Surrogate-model predictions

Calculations on Fm-3m TiC(100) on Pnma Sr3GeO(010) with ML-estimated r²SCAN+rVV10 (remark: this method failed a lab check: work of separation) yield an ideal work of separation of 1.24 J/m².

Calculations on Fm-3m Rh(100) covered by P-421c Pd4S(110) with ML-estimated r²SCAN+rVV10 yield an ideal work of separation of 3.74 J/m².

With ML-estimated r²SCAN+rVV10, we obtain for I4/mcm Zr2Si(101) covered by Pnma Ru2Si(001) an ideal work of separation of 4.29 J/m².

Calculations on Fm-3m CaTe(100) covered by Pm-3m LaCd(100) with ML-estimated r²SCAN+rVV10 (remark: this method failed a lab check: work of separation) yield an ideal work of separation of 0.86 J/m².

With ML-estimated r²SCAN+rVV10, we obtain for Pnma PrScO3(100) covered by P-6m2 NbN(10-11) (remark: this method failed a lab check: work of separation) an ideal work of separation of 2.58 J/m².

With ML-estimated r²SCAN+rVV10, we obtain for Pm-3m SmRh(111) covered by P4/mmm TiAl(101) an ideal work of separation of 3.41 J/m².

Calculations on Fm-3m LuS(100) on P63/mmc Ti3SiC2(0001) with ML-estimated r²SCAN+rVV10 yield an ideal work of separation of 2.72 J/m².

With ML-estimated r²SCAN+rVV10, we obtain for α-MoB-structured WB(112) with a Fe(110) overlayer (remark: this method has passed no lab check, and failed one on pairs that react) an ideal work of separation of 4.59 J/m².

Calculations on F-43m ScPtSb(110) covered by Cmcm TaB(010) with ML-estimated r²SCAN+rVV10 (remark: this method failed a lab check: work of separation) yield an ideal work of separation of 3.22 J/m².

With ML-estimated r²SCAN+rVV10, we obtain for F-43m NdPdBi(110) covered by Cmce CoGe2(201) (remark: this method failed a lab check: work of separation) an ideal work of separation of 1.87 J/m².

Calculations on I-43d Cu15Si4(100) covered by P-62m Pt2Ge(10-10) with ML-estimated r²SCAN+rVV10 yield an ideal work of separation of 3.16 J/m².

Calculations on Pnma IrSi(101) covered by Cmc21 WP2(010) with ML-estimated r²SCAN+rVV10 yield an ideal work of separation of 2.14 J/m².

With ML-estimated r²SCAN+rVV10, we obtain for TiSi-ended Mn5Si3-structured Ti5Si3(10−11) with a Rh(001) overlayer (remark: this method has passed no lab check, and failed one on pairs that react) an ideal work of separation of 5.57 J/m².

Calculations on Cmcm ZrSi2(001) on F-43m CdSe(110) with ML-estimated r²SCAN+rVV10 (remark: this method failed a lab check: work of separation) yield an ideal work of separation of 0.88 J/m².

With ML-estimated r²SCAN+rVV10, we obtain for P63/mmc Li3As(0001) covered by P63/mmc AuSn(10-10) (remark: this method failed a lab check: work of separation) an ideal work of separation of 0.92 J/m².

With ML-estimated r²SCAN+rVV10, we obtain for P63/mmc Tl(0001) covered by Pnma Nb2C(201) an ideal work of separation of 2.09 J/m².

Calculations on Pmc21 AlGaN2(110) [wurtzite (10-10)] on C2/c ZnSiO3(100) with ML-estimated r²SCAN+rVV10 yield an ideal work of separation of 2.34 J/m².

With ML-estimated r²SCAN+rVV10, we obtain for Fm-3m PbSe(111) covered by P-6m2 TaN(10-10) (remark: this method failed a lab check: work of separation) an ideal work of separation of 0.6 J/m².

With ML-estimated r²SCAN+rVV10, we obtain for P-6m2 GaSe(0001) covered by Im-3m W(110) (remark: this method failed a lab check: work of separation) an ideal work of separation of 0.98 J/m².

Calculations on Cmcm CaPtO3(110) covered by Im-3m W(110) with ML-estimated r²SCAN+rVV10 (remark: this method failed a lab check: work of separation) yield an ideal work of separation of 4.38 J/m².

With ML-estimated r²SCAN+rVV10, we obtain for F-43m BN(100) covered by Fm-3m Ag(100) (remark: this method failed a lab check: work of separation) an ideal work of separation of 1.12 J/m².

With ML-estimated r²SCAN+rVV10, we obtain for P42/m PdS(110) covered by P42/mnm IrO2(100) (remark: this method failed a lab check: work of separation) an ideal work of separation of 1.65 J/m².

With ML-estimated r²SCAN+rVV10, we obtain for Pnma SrCO3(100) covered by R-3m PdCoO2(0001) (remark: this method failed a lab check: work of separation) an ideal work of separation of 1.27 J/m².

With ML-estimated r²SCAN+rVV10, we obtain for R-3m Ba2NF(0001) on Immm Sr2PdO3(001) an ideal work of separation of 0.63 J/m².

With ML-estimated r²SCAN+rVV10, we obtain for P63/mmc LaSeF(0001) covered by Pnma Co2Si(101) (remark: this method failed a lab check: work of separation) an ideal work of separation of 1.06 J/m².

Calculations on Im-3m Nb(100) covered by Pnma PtSi(101) with ML-estimated r²SCAN+rVV10 yield an ideal work of separation of 4.03 J/m².

Calculations on C2/c Bi2Ti4O11(100) on I4/mmm K2HgO2(001) with ML-estimated r²SCAN+rVV10 yield an ideal work of separation of 0.36 J/m².

With ML-estimated r²SCAN+rVV10, we obtain for P4/mmm FePt(001) covered by P63/mmc Ru(0001) an ideal work of separation of 5.17 J/m².

Calculations on P63/mmc PtSb(10-10) covered by Cmcm ZrTe5(010) with ML-estimated r²SCAN+rVV10 yield an ideal work of separation of 0.26 J/m².

With ML-estimated r²SCAN+rVV10, we obtain for Fm-3m Cu(100) on P213 RhSi(100) an ideal work of separation of 2.92 J/m².

Calculations on Pnma CaZrO3(100) covered by P21/c Ca3WO6(010) with ML-estimated r²SCAN+rVV10 yield an ideal work of separation of 2.69 J/m².

Calculations on R-3 ZnPtF6(01-12) covered by P-43m Cu3TaS4(110) with ML-estimated r²SCAN+rVV10 yield an ideal work of separation of 0.65 J/m².